Estimates for ideal, clean interfaces

Fd-3m YPt2(100) on F-43m LuNiSb(100) / ML-estimated r2SCAN+rVV10 (remark: this method failed a lab check: work of separation) / work of separation 2.5 J/m²